Hf3Pd4Ge (Im-3m, No. 229), (411) slab
functional: ML-r²SCAN
work function Φ: 4.11 eV

GeCu6Se8 (R-3, No. 148)
functional: ML-r²SCAN
compression modulus: 50.5 GPa

CsZnAs (P-6m2)
functional: ML-HSE
high-frequency dielectric constant ε_∞: 7.53

UCu4Si2 (Pnnm, No. 58), (100) slab
functional: ML-r²SCAN
work function Φ: 4.08 eV

YAl7N8 (Cm, No. 8), Zn_Al
functional: an ML model of the study of a defect (r2SCAN, against HSE06's band edges)
remark: further charges may be stable
mid-gap defect formation energy in the most favourable chemical-potential limit: 0.78 eV

Ce4Ni7Au7 (R-3m, No. 166), Ce vacancy migration, path: the easiest
functional: ML-r2SCAN on a learned potential's paths
migration barrier: 1.71 eV

ZnV3O7 (Pnma), (110) surface, from the bulk band edges
functional: ML-r2SCAN+U
VBM depth below vacuum: 6.15 eV

Sc3GaC3 (Pmma, No. 51), (101) slab
functional: ML-r²SCAN
work function Φ: 3.14 eV

a-Si0.66B0.34O0.92N0.61
functional: ML-r2SCAN+rVV10
remark: a learned potential made the glass
E-modulus: 105 GPa

columbium, isolated Co solute atom
functional: ML-r²SCAN
enthalpy of solution from the pure element: 0.27 eV

CsICl6 (R-3m, No. 166)
functional: ML-r2SCAN+rVV10
electron effective mass m*: 1.24 m0

a-GeO2-SrO-K2O-P2O5 (molar ratio 55.6:37.4:4.3:2.7)
functional: ML-r2SCAN with HSE06's shift
remark: a learned potential made the glass; this method failed a lab check
predicted band gap energy by the Tauc method: 4.59 eV

Ba3Ag2Te4 (C2/m, No. 12)
functional: ML-HSE
predicted band-gap energy: 1.85 eV

a-Si0.72Al0.28O0.54N0.88
functional: ML-r2SCAN+rVV10
remark: a learned potential made the glass
ΔE_f: -1.79 eV per atom

Sr3La3MgTe8 (R-3m, No. 166)
functional: ML-HSE
predicted band-gap energy: 0.00 eV

NpVNiF8 (P-4n2), (110) surface
functional: ML-r2SCAN+U
E_surf: 0.64 J m-2

Sc6TeO12 (R-3, No. 148), La_Sc, at the allowed chemical potentials that minimize its formation energy
functional: ML-r2SCAN with HSE06 band edges
remark: further charges may be stable
energy of defect formation with the Fermi level at the gap centre: 1.36 eV

Zr2Mg3Pt (R-3m, No. 166), (11-23) slab
functional: ML-r²SCAN
work function Φ: 3.72 eV

ordered W0.5Mo0.5I2 (Cmc2_1, No. 36)
functional: ML-r²SCAN
compression modulus: 8.3 GPa

tungsten mononitride/zinc oxide (0001) contact
functional: ML-r2SCAN with HSE06 band edges
remark: this method failed a lab check
n-SBH: -0.57 eV

ZrSn7S16 (P2/m, No. 10), temperature: 300
functional: ML-r²SCAN
κ_L (avg., isotopically pure, 300 K, r2SCAN-BTE): 6.0 W/(m·K)

BaYCuCoO5 (P4mm)
functional: ML-r2SCAN+U
m_h*: 0.52 m0

SrHgO2 (R-3m), Pm on Sr's site
functional: an ML model of the study of a defect (r2SCAN+rVV10, against HSE06's band edges, with one trapped carrier's self-interaction removed)
remark: further charges may be stable
mid-gap defect formation energy in the most favourable chemical-potential limit: 0.29 eV

amorphous Zr74Si17Al9 oxide
functional: ML-r2SCAN with HSE06's shift
remark: a learned potential made the glass; this method failed a lab check
predicted band gap energy by the Tauc method: 5.26 eV

In0.75Ga0.25As0.4375P0.5625/In0.1875Ga0.8125As0.75Sb0.25 grown on InP(001)
functional: ML-HSE06 + SOC
remark: this method failed a lab check
valence band offset (first layer relative to the second layer): -0.46 eV

Ta5C4Sb2 (R-3m, No. 166)
functional: ML-r²SCAN
plasma frequency ω_p: 4.09 eV

SrZnS2 (C2/c, No. 15), S_Zn, at the allowed chemical potentials that minimize its formation energy
functional: ML-r2SCAN+rVV10 with HSE06 band edges
remark: further charges may be stable
energy of defect formation with the Fermi level at the gap centre: 1.54 eV

MgTa2S4 (Imm2, No. 44), (010) slab
functional: ML-r²SCAN
E_surf: 0.73 J m-2

CaGe2O5 (P-1, No. 2), B_Ge
functional: ML-r2SCAN with HSE06 band edges
remark: further charges may be stable
(0/−1) CTL above the VBM: 1.71 eV

Na4Au2BiAs (Amm2), at 300 K
functional: ML-r²SCAN
isotopically pure lattice thermal conductivity: 0.77 W/(m·K)

NiSbO(PO4)2 (Pnma, No. 62), (100) slab
functional: ML-r²SCAN
E_surf: 0.79 J m-2

film of Al0.5Nd0.5O1.09N0.27 on gallium nitride
functional: ML-r2SCAN with hybrid band edges
remark: a learned potential made the glass; this method failed a lab check; 4f levels left out
conduction band discontinuity (insulator relative to the semiconductor): 1.54 eV